Within ML-DFT (r2SCAN), monoclinic intermetallic Ca2LaIr2Au13 (C2) is found to have a reflectance (650 nm) of 58.0 %.

TaSnAl6 (P-6m2) was studied in ML-DFT (r2SCAN), where its reflectance (650 nm) equals 65.5 %.

Within ML-DFT (r2SCAN), Cu5ZnGa2 (P4/mmm) is found to have a reflectance (650 nm) of 59.2 %.

hexagonal strontium palladium arsenide (Sr2Pd6As3) (P-62m) was studied in ML-DFT (r2SCAN), where its reflectance (650 nm) equals 52.1 %.

As7PRh2 (R3) was studied in ML-DFT (r2SCAN), where its reflectance (650 nm) equals 47.7 %.

Within ML-DFT (r2SCAN), orthorhombic indium molybdenum sulfide (In7Mo2S2) (Imm2) is found to have a reflectance (650 nm) of 49.9 %.

Within ML-DFT (r2SCAN), orthorhombic ScSiNiSnRu7 (Amm2) is found to have a reflectance (650 nm) of 64.7 %.

hexagonal intermetallic Ir2Zn3Sn2 (P6_3/mmc) was studied in ML-DFT (r2SCAN), where its reflectance (650 nm) equals 49.7 %.

orthorhombic intermetallic ZrAgIn (Pnma) was studied in ML-DFT (r2SCAN), where its reflectance (650 nm) equals 49.4 %.

monoclinic intermetallic Pd3AuFe2 (P2_1/m) was studied in ML-DFT (r2SCAN), where its reflectance (650 nm) equals 62.4 %.

Within ML-DFT (r2SCAN), Ir4Pt5Cu (P4/mmm) is found to have a reflectance (650 nm) of 77.5 %.

orthorhombic intermetallic SrPd6Au5 (Immm) was studied in ML-DFT (r2SCAN), where its reflectance (650 nm) equals 56.1 %.

tetragonal intermetallic Ni2AuIn2 (P4/mbm) was studied in ML-DFT (r2SCAN), where its reflectance (650 nm) equals 55.3 %.

La3Se2Po (P-3m1) was studied in ML-r²SCAN+rVV10, where its reflectance (650 nm) equals 30.1 %.

Within ML-DFT (r2SCAN), tetragonal intermetallic Sr2Ca2Ag (I4_1/amd) is found to have a reflectance (650 nm) of 75.7 %.

monoclinic silver samarium sulfide (AgSm4S8) (C2/m) was studied in ML-DFT (r2SCAN), where its reflectance (650 nm) equals 18.7 %.

Within ML-DFT (r2SCAN), La2MnSnN (P21/m) is found to have a reflectance (650 nm) of 42.0 %.

rhombohedral intermetallic BaSr2Zn9 (R-3m) was studied in ML-DFT (r2SCAN), where its reflectance (650 nm) equals 70.2 %.

Within ML-DFT (r2SCAN), monoclinic intermetallic Mg2Ag2Sn (C2/m) is found to have a reflectance (650 nm) of 66.3 %.

Within ML-DFT (r2SCAN), Sr2Ca3Si20S2O3 (P4mm) is found to have a reflectance (650 nm) of 33.3 %.

Within ML-DFT (r2SCAN), orthorhombic intermetallic Ag4PtSn8 (Pmm2) is found to have a reflectance (650 nm) of 75.2 %.

Within ML-DFT (r2SCAN), orthorhombic intermetallic Sr8Pd3Rh2 (Cmmm) is found to have a reflectance (650 nm) of 56.0 %.

Within ML-DFT (r2SCAN), monoclinic intermetallic CaNi8Cu2 (C2/m) is found to have a reflectance (650 nm) of 64.6 %.

Within ML-DFT (r2SCAN), CaNiIrAg (P4mm) is found to have a reflectance (650 nm) of 60.0 %.

Within ML-DFT (r2SCAN), orthorhombic calcium gallium zinc silicide (Ca2GaZnSi2) (Fmmm) is found to have a reflectance (650 nm) of 36.4 %.

MnHfW14 (Cmmm) was studied in ML-DFT (r2SCAN), where its reflectance (650 nm) equals 58.4 %.

rhombohedral intermetallic Sc4PdZn2In (R-3m) was studied in ML-DFT (r2SCAN), where its reflectance (650 nm) equals 47.4 %.

Li3HfPoPd9 (Pmm2) was studied in ML-DFT (r2SCAN), where its reflectance (650 nm) equals 56.0 %.

Within ML-DFT (r2SCAN), tetragonal intermetallic BaCaGa2 (P4/mmm) is found to have a reflectance (650 nm) of 63.3 %.

Within ML-DFT (r2SCAN), NbV4O2 (C2/m) is found to have a reflectance (650 nm) of 57.8 %.

tetragonal intermetallic SrZn2Mg6 (P4/mmm) was studied in ML-DFT (r2SCAN), where its reflectance (650 nm) equals 77.8 %.

Within ML-DFT (r2SCAN), tetragonal intermetallic ZrTiPt4Au2 (P4/mmm) is found to have a reflectance (650 nm) of 54.7 %.